Neither calculated nor measured, every value below is a machine-learned model's estimate of what the named method would find. Some random noise has been added.

ML-predicted r2SCAN relaxed work of separation (impurity left on the energetically preferred surface) for the Ca(111)/TaN-ended Ta2N(-12-11) (ε-Fe2N structure) stack with 4.9 atoms of C per square nanometre between the layers (remark: not checked against measurements): about 2.6 J/m2.
The entry for the Ga (α-gallium)/SiGe(001) heterointerface hosting the Nb interstitial (remark: an idealized interface) records the ML-predicted r2SCAN interfacial dopant segregation energy as -1.41 eV.
For the Ga_Si substitutional defect at the boundary between Si(001) and a film of NbGe2 (remark: an idealized interface), the interface segregation energy (referenced to the dopant inside the semiconductor, negative if the best interface site attracts it) at the ML-predicted r2SCAN level of theory is about -1.1 eV.
The table lists the ML-predicted r2SCAN impurity-modified work of separation for the Ru(0001)/Si-ended X1 oxyorthosilicate-type La2SiO5(010) interface with S at an areal density of 8.1 nm^-2 (remark: not checked against measurements) as about 0.1 J/m2.
For the relaxed work of adhesion for an interface holding P at an areal density of 13.1 nm^-2 between TiN(001) and CoSi(001) (FeSi structure) (remark: not checked against measurements), the ML-predicted r2SCAN value is 0.85 J/m2.
Using ML-predicted r2SCAN+rVV10, we find that the film-substrate work of separation (including relaxation, with the impurity remaining on the surface where it is more stable) for a layer of Ag(111) on a substrate of rutile-type IrO2(110) with O impurities at 1.1e15 cm⁻² sandwiched between them (remark: this method has passed no lab check, and failed one on pairs that react) is 2.6 J/m².
The ML-predicted HSE06 value of the neutral binding energy (referenced to the two isolated neutral defects, positive if pairing is favoured) for the first-neighbour pair formed by substitutional Nb on the Ge site and substitutional Re on the Si site in SiGe, ordered as zinc blende (the real alloy is random) is about 2.8 eV.
What does ML-predicted HSE06 give for the association energy (energy released on pairing, with all species neutral) of a defect pair in cuprite Cu2O with an interstitial Ag atom next to a single F interstitial? about 1.4 eV.
Method: ML-predicted r2SCAN; property: segregation energy per dopant atom; structure: an interstitial Na atom in the interfacial region of PtSi/SiGe(110) (remark: an idealized interface); value: about -1.7 eV.
